Predictions of a model fitted to DFT for possibly hypothetical materials (not first-principles results)

According to ML-r2SCAN with HSE06 band edges, a Pt3Pb/AlGaAs2(001) stack (remark: this method failed a lab check) has an electron barrier of 0.97 eV.